Surrogate-model predictions

With estimated HSE06, we obtain for Se on O's site next to Y on Hf's site in monoclinic HfO2 [P21/c] (remark: shallow levels aren't counted) an E<sub>CBM</sub> - E(7+/5+) of 5.16 eV.